Estimates from a network trained on simulations for materials that may not exist.

| Crystal | Space group | Theory | Remark | Result |
|---|---|---|---|---|
| BePO2N | Cc | ML-HSE06 | - | estimated bandgap 7.7 eV |
| Ca7Nb5Te18 | P21/c | ML-PBEsol | - | ΔEf -0.9 eV atom⁻¹ |
| Ba3In2Te2O4 | R-3m | ML-r2SCAN+rVV10 | - | ΔEf -2.1 eV atom⁻¹ |
| Ga4C3 | R-3m, no. 166 | ML-r²SCAN | without LO-TO splitting | highest optical phonon frequency at Γ 755 cm⁻¹ |